# Output of a DFT surrogate for real and hypothetical materials (not first-principles results)

* Ir₂Zn₂YSr in No. 164: ML-r2SCAN meta-GGA imaginary dielectric function ε2 (interband only) at 5 eV 4.4
* In₂Ir₃Sr in No. 191: ML-r2SCAN meta-GGA imaginary dielectric function ε2 (interband only) at 5 eV 5.5